Approximate values: calculated results with some random noise added.

We report the approximate DFT-r2SCAN barrier to migration in the [0 1 0] direction for S migration by the vacancy mechanism in InGaAs2 (P-4m2, ordered zinc-blende, on As's site, paired with a vacancy of As, charge +2) (remark: The search reached its limit of time before it had tried every likely hop, so a lower path is likelier than usual; The guest and the vacancy have formal charges of one sign, so they may repel, and be kept together only by the definition) as about 2.39 eV.
According to approximate DFT-r2SCAN, the migration barrier within the (1 0 -1) plane for Ge migration by the vacancy mechanism in TiO2 (I41/amd, anatase, on Ti's site, paired with a vacancy of Ti, charge -4) (remark: The r2SCAN search in 96 sites also met a path whose top is at only about 2.0 eV) equals 2.6 eV.
The approximate DFT-r2SCAN functional places the 3D migration barrier for V_{Ga}-mediated Al_{Ga} diffusion in zinc-blende gallium phosphide (triply negative) at 1.78 eV.
Approximate DFT-HSE06 puts the 3D migration barrier for interstitial In (Inᵢ) diffusion in corundum alumina (triply positive) at about 3.4 eV.
Modelling interstitial B (Bᵢ) diffusion in orthorhombic nickel monosilicide with approximate DFT-r2SCAN, one finds that the barrier to migration in the [1 0 0] direction is about 0.8 eV.
This section concerns Cr migration by the interstitial mechanism in ZnTe (F-43m, zinc-blende, charge 0, unpaired electrons: 4) (remark: The search reached its limit of time before it had tried every likely hop, so a lower path is likelier than usual; In r2SCAN, at the highest saddle, a mostly filled level lies 0.15 eV above the host's conduction edge, so with that method's gap the defect may not hold this charge there; The lowest form's or the saddle's largest moves, in the smaller cell and then in HSE06, add up to over 0.8 Å, so HSE06's value is less sure), whose 3D migration barrier in approximate DFT-HSE06 is about 0.45 eV.
The entry for Mn migration by the interstitial mechanism in ZrO2 (P21/c, monoclinic, charge +2, unpaired electrons: 3) (remark: If the spin changes on the way, to 5 unpaired electrons, the barrier in r2SCAN could be as low as 2.84 eV; If the spin changes on the way, to 5 unpaired electrons, the barrier in HSE06 could be as low as 2.46 eV) records the approximate DFT-HSE06 barrier to migration in the [1 0 1] direction as about 3.2 eV.
The approximate DFT-r2SCAN data give the 3D migration barrier for V_{In}-mediated Ca_{In} diffusion in bixbyite indium oxide (net charge -4) (remark: The guest and the vacancy have formal charges of one sign, so they may repel, and be kept together only by the definition) as about 2.20 eV.
The approximate DFT-r2SCAN number for the barrier to migration in the [0 0 1] direction of interstitial Ge (Geᵢ) diffusion in β-gallium oxide (net charge +4) (remark: In r2SCAN a form with the displaced host atom further from the guest, or the host further rearranged, lies up to 0.1 eV below the lowest compact form) is 0.7 eV.
The approximate DFT-HSE06 migration barrier within the (0 0 1) plane for interstitial S (Sᵢ) diffusion in rhombohedral yttrium oxyfluoride (doubly negative) (remark: In r2SCAN a form with the displaced host atom further from the guest, or the host further rearranged, lies up to 0.2 eV below the lowest compact form) is 0.8 eV.
For La migration by the vacancy mechanism in AlN (P63mc, wurtzite, on Al's site, paired with a vacancy of Al, charge -3), approximate DFT-r2SCAN gives the migration barrier within the (0 0 1) plane as about 3.3 eV.
